Compound & Theory & Remark & Static dielectric constant \\
\hline
glassy boron calcium magnesium oxide (B$_{0.69}$Ca$_{0.26}$Mg$_{0.05}$O$_{1.345}$) & ML-r²SCAN & a learned potential made the glass & 6.93 \\
glassy aluminum titanium silicon oxide (Al$_{0.73}$Ti$_{0.19}$Si$_{0.08}$O$_{1.635}$) & ML-r²SCAN & a learned potential made the glass & 10.6 \\
amorphous Ti86Si14 oxide & ML-r²SCAN & a learned potential made the glass & 23.8 \\
amorphous Nb60Y40 oxynitride with 40% N & ML-r²SCAN & a learned potential made the glass & 26.1 \\
glassy tellurium aluminum titanium lanthanum oxide (Te$_{0.43}$Al$_{0.23}$Ti$_{0.22}$La$_{0.12}$O$_{1.825}$) & ML-r²SCAN & a learned potential made the glass & 17.8 \\
glassy lanthanum aluminum germanium oxide (La$_{0.53}$Al$_{0.24}$Ge$_{0.23}$O$_{1.615}$) & ML-r²SCAN & a learned potential made the glass & 17.0 \\
glassy Sb-Te-Ge (24 at.% Te and 7 at.% Ge, balance Sb) & ML-r²SCAN & a learned potential made the glass & 41.8 \\
amorphous Cr63Hf37 oxynitride with 50% N & ML-r²SCAN & a learned potential made the glass & 21.8 \\
glassy Se-Te-In-Ta (40 at.% Te, 11 at.% In and 8 at.% Ta, balance Se) & ML-r²SCAN & a learned potential made the glass & 24.8 \\
glassy SiC (2.342 g/cm3) & ML-r²SCAN & a learned potential made the glass & 11.6 \\
glassy gallium tin aluminum oxide (Ga$_{0.42}$Sn$_{0.3}$Al$_{0.28}$O$_{1.65}$) & ML-r²SCAN & a learned potential made the glass & 11.8 \\
glassy tantalum titanium magnesium silicon oxide (Ta$_{0.4}$Ti$_{0.31}$Mg$_{0.15}$Si$_{0.14}$O$_{2.05}$) & ML-r²SCAN & a learned potential made the glass & 17.0 \\
glassy silicon titanium phosphorus oxide (Si$_{0.73}$Ti$_{0.19}$P$_{0.08}$O$_{2.04}$) & ML-r²SCAN & a learned potential made the glass & 5.06 \\
amorphous Sn34Ga31In27Zr8 oxide & ML-r²SCAN & a learned potential made the glass & 14.8 \\
amorphous S43Ge6Se51 & ML-r²SCAN & a learned potential made the glass & 6.25 \\
glassy La-Sc-Al-O (cation ratio La:Sc:Al = 72:16:12) & ML-r²SCAN & a learned potential made the glass & 23.9 \\
glassy Ti/Zr-doped GeO$_2$ (6 cation % Ti and 5 cation % Zr) & ML-r²SCAN & a learned potential made the glass & 6.35 \\
glassy TiAlON (35.2 at.% Ti, 5.7 at.% Al, 18.9 at.% O and 40.1 at.% N) & ML-r²SCAN & a learned potential made the glass & 31.9 \\
glassy Se-Bi-S (19 at.% Bi and 6 at.% S, balance Se) & ML-r²SCAN & a learned potential made the glass & 16.8 \\
glassy indium silicon germanium oxide (In$_{0.65}$Si$_{0.19}$Ge$_{0.16}$O$_{1.675}$) & ML-r²SCAN & a learned potential made the glass & 12.3 \\
glassy tantalum gallium hafnium oxide (Ta$_{0.68}$Ga$_{0.22}$Hf$_{0.1}$O$_{2.23}$) & ML-r²SCAN & a learned potential made the glass & 16.0 \\
amorphous La37Y29Hf21Si13 oxide & ML-r²SCAN & a learned potential made the glass & 19.5 \\
glassy AlSrSiON (31.8 at.% Al, 6.4 at.% Sr, 4.7 at.% Si, 43.9 at.% O and 13.1 at.% N) & ML-r²SCAN & a learned potential made the glass & 9.3 \\
glassy SiZrAlON (31.1 at.% Si, 3.8 at.% Zr, 3 at.% Al, 37.2 at.% O and 24.8 at.% N) & ML-r²SCAN & a learned potential made the glass & 7.29 \\
glassy Se-As-Sb (37 at.% As and 6 at.% Sb, balance Se) & ML-r²SCAN & a learned potential made the glass & 13.0 \\
glassy In-Mg-O (cation ratio In:Mg = 85:15) & ML-r²SCAN & a learned potential made the glass & 15.3 \\
amorphous Al49Hf26Sc25 oxynitride with 49% N & ML-r²SCAN & a learned potential made the glass & 16.6 \\
amorphous In46Zn44Zr10 oxide & ML-r²SCAN & a learned potential made the glass & 16.0 \\
glassy Ta0.82Mg0.13Sr0.05O0.551N1.119 & ML-r²SCAN & a learned potential made the glass & 24.3 \\
glassy Y-Ti-O (cation ratio Y:Ti = 79:21) & ML-r²SCAN & a learned potential made the glass & 20.1 \\
glassy Zr-Si-Ti-O (cation ratio Zr:Si:Ti = 57:26:17) & ML-r²SCAN & a learned potential made the glass & 16.7 \\
amorphous In39Zn28Ga17C16 oxide & ML-r²SCAN & a learned potential made the glass & 13.3 \\